Properties predicted by machine learning for possibly hypothetical materials (not simulated directly).

compound; method; remark; electron barrier [eV]
bct In (110)/hexagonal Sc2O2S (0001) contact; ML-r²SCAN+rVV10 with HSE06 band edges; this method failed a lab check; 0.87